Machine-learning estimates (not calculations).

Crystal  Space group  Theory  Result
CoNaF3  #63  ML-r²SCAN+U and HSE06  electronic polarisability 4.1 Å³ per formula unit
half-Heusler RuZrTe  -  ML-r²SCAN  dE_g/dP 37 meV/GPa
Mo4Mg12Se15O5  #38  ML-r²SCAN  energy by which FM order is favored over the best competing order -15 meV per magnetic atom
Pd6Hf5Mg  #71  ML-r²SCAN  spectral extent of optical hyperbolicity 0.00 eV